A fitted model's guesses for materials that may not exist (not first-principles results).

ML-r2SCAN run on amorphous LaTaSiOxNy (La:Ta:Si = 42:31:27, O:N = 77:23) (remark: a learned potential made the glass) finished: estimated gap with tail states = 3.13 eV
ML-r²SCAN+D3 run on amorphous Ga0.09Ge0.35As0.22Te0.31Se0.03 (remark: a learned potential made the glass) finished: estimated gap without tail states = 1.13 eV
ML-r2SCAN run on amorphous Ta53As47 oxynitride with 8% N (remark: a learned potential made the glass) finished: estimated gap with tail states = 3.06 eV
ML-HSE06 run on amorphous Al19Te5S76 (remark: a learned potential made the glass) finished: estimated gap without tail states = 2.25 eV
ML-r2SCAN run on amorphous Ga58Ti30Sc12 oxide (remark: a learned potential made the glass) finished: estimated gap with tail states = 3.25 eV
ML-HSE06 run on amorphous SiAlOxNy (Si:Al = 91:9, O:N = 73:27) (remark: a learned potential made the glass) finished: estimated gap with tail states = 4.90 eV
ML-HSE06 run on amorphous Se87Mg13 oxide (remark: a learned potential made the glass) finished: estimated gap with tail states = 4.29 eV
ML-HSE06 run on amorphous Ru51Al49 oxide (remark: a learned potential made the glass) finished: estimated gap with tail states = 3.65 eV
ML-r2SCAN run on amorphous Ge0.95Al0.05O1.975 (remark: a learned potential made the glass) finished: estimated gap with tail states = 3.78 eV
ML-r²SCAN+D3 run on amorphous As36Ge11Se53 (remark: a learned potential made the glass) finished: estimated gap without tail states = 1.68 eV
ML-HSE06 run on amorphous Mg0.4Sc0.2Si0.21Al0.19O1.405 (remark: a learned potential made the glass) finished: estimated gap with tail states = 5.30 eV
ML-r²SCAN+D3 run on amorphous Ge0.19Te0.24Se0.57 (remark: a learned potential made the glass) finished: estimated gap without tail states = 1.42 eV